Output of a DFT surrogate for known or invented materials.

Q: What does ML-HSE06 on a learned potential's paths give for Ca vacancy hopping in triclinic calcium pyrophosphate (space group P$\bar{1}$) (ion charge: 2, path: the easiest)?
A: The migration energy barrier is 1.55 eV.

Q: What does ML-r2SCAN on a learned potential's paths give for Zr migration by the vacancy mechanism in Zr5GaTe3 (space group P63/mcm) (path: the easiest)?
A: The migration energy barrier is 2.02 eV.

Task: estimate the ML-r2SCAN on a learned potential's paths result for interstitial Ca (Ca$_{i}$) diffusion in trigonal CaRu$_2$O$_6$ (space group P$\bar{3}$1m) (ion charge: 2, path: the easiest).
Answer: migration energy barrier 1.07 eV

Q: What does ML-HSE06 on a learned potential's paths give for Be migration by the vacancy mechanism in Ca2Be3S5 (space group P21) (charge: 2, path: the easiest)?
A: The migration energy barrier is 1.19 eV.

Task: estimate the ML-r2SCAN on a learned potential's paths result for Pd migration by the vacancy mechanism in Ti2V2Pd (space group I4/mmm) (path: the easiest).
Answer: migration energy barrier 1.32 eV

Q: What does ML-HSE06 on a learned potential's paths give for interstitial Cu (Cu$_{i}$) diffusion in triclinic Ba$_2$YSc$_3$Al$_2$Cu$_2$Te$_{12}$ (space group P$\bar{1}$) (ion charge: 1, path: the easiest)?
A: The migration energy barrier is 0.48 eV.

Task: estimate the ML-r2SCAN on a learned potential's paths result for O vacancy hopping in orthorhombic Sn$_{11}$RuO$_{24}$ (space group Pmmm) (ion charge: 1, path: the easiest).
Answer: migration energy barrier 1.42 eV

Task: estimate the ML-r2SCAN on a learned potential's paths result for Ca vacancy hopping in tetragonal Ca$_6$AuAl$_2$ (space group P4$_2$/mnm) (path: the easiest).
Answer: migration energy barrier 0.41 eV

Task: estimate the ML-r2SCAN on a learned potential's paths result for Y vacancy hopping in monoclinic YSb$_3$O$_9$ (space group P2$_1$/m) (ion charge: 3, path: the easiest).
Answer: migration energy barrier 3.97 eV

Q: What does ML-r2SCAN on a learned potential's paths give for Cd vacancy hopping in monoclinic ordered CdSnAs$_{0.5}$P$_{1.5}$ (space group C2) (ion charge: 3, path: the easiest)?
A: The migration energy barrier is 1.15 eV.

Task: estimate the ML-r2SCAN on a learned potential's paths result for Ag vacancy hopping in tetragonal MgZr$_2$Ag (space group P4/mmm) (path: the easiest).
Answer: migration energy barrier 0.71 eV

Task: estimate the ML-r2SCAN+rVV10 on a learned potential's paths result for Ag migration by the interstitial mechanism in AgMgGaSe3 (space group Cm) (charge: 1, path: the easiest).
Answer: migration energy barrier 0.08 eV

Task: estimate the ML-HSE06 on a learned potential's paths result for interstitial Te (Te$_{i}$) diffusion in orthorhombic MgBeTe$_2$ (space group Pmc2$_1$) (path: the easiest).
Answer: migration energy barrier 0.25 eV

Q: What does ML-HSE06 on a learned potential's paths give for Ho migration by the vacancy mechanism in RbHoO2 (space group R-3m) (charge: 3, path: the easiest)?
A: The migration energy barrier is 2.55 eV.

Q: What does ML-r2SCAN on a learned potential's paths give for Mg vacancy hopping in orthorhombic Mg$_3$MoN$_4$ (space group Pmn2$_1$) (ion charge: 2, path: the easiest)?
A: The migration energy barrier is 1.23 eV.

Task: estimate the ML-r2SCAN on a learned potential's paths result for Rh vacancy hopping in tetragonal FeRh$_4$ (space group I4/m) (path: the easiest).
Answer: migration energy barrier 1.61 eV

Q: What does ML-r2SCAN+U on a learned potential's paths give for interstitial S (S$_{i}$) diffusion in triclinic iron(II) dithionate (space group P$\bar{1}$) (ion charge: 2, path: the easiest)?
A: The migration energy barrier is 0.80 eV.

Task: estimate the ML-r2SCAN+U on a learned potential's paths result for O vacancy hopping in monoclinic calcium ferrate(IV) (path: the easiest).
Answer: migration energy barrier 0.79 eV

Task: estimate the ML-HSE06 on a learned potential's paths result for interstitial W (W$_{i}$) diffusion in monoclinic Y$_{18}$Hf$_2$W$_4$O$_{43}$ (space group P2$_1$/c) (ion charge: 1, path: the easiest).
Answer: migration energy barrier 1.71 eV

Q: What does ML-r2SCAN on a learned potential's paths give for Zn vacancy hopping in monoclinic Zn$_3$(BO$_3$)(AsO$_4$) (space group Cm) (ion charge: 2, path: the easiest)?
A: The migration energy barrier is 0.73 eV.

Task: estimate the ML-HSE06 on a learned potential's paths result for S migration by the vacancy mechanism in Sb2S3 (space group R-3m) (charge: -2, path: the easiest).
Answer: migration energy barrier 0.58 eV

Q: What does ML-r2SCAN on a learned potential's paths give for Sr migration by the vacancy mechanism in Sr2Y6O11 (space group Pnnm) (charge: 2, path: the easiest)?
A: The migration energy barrier is 1.19 eV.

Q: What does ML-r2SCAN on a learned potential's paths give for O migration by the vacancy mechanism in Th2ScCPO2 (space group R3m) (charge: -2, path: the easiest)?
A: The migration energy barrier is 1.62 eV.

Q: What does ML-r2SCAN on a learned potential's paths give for Ba vacancy hopping in cubic Ba$_6$ZrO$_8$ (space group Fm$\bar{3}$m) (ion charge: 2, path: the easiest)?
A: The migration energy barrier is 1.04 eV.